Machine-learning estimates, not calculations

Calculations on the Ni_Si–Kᵢ pair in Si₂N₂O (disilicon dinitride oxide) in Cmc2₁, No. 36 with surrogate HSE06 yield an association energy (positive = bound) for Ni_Si (q = 0) + Kᵢ (q = +1) → (Ni_Si-Kᵢ) (q = +1) of 0.53 eV.
With surrogate HSE06, we obtain for the C_S–Ga_Mo pair in 2H-molybdenum(IV) sulfide an association energy (positive = bound) for p-type limit, EF = Ev of 0.78 eV.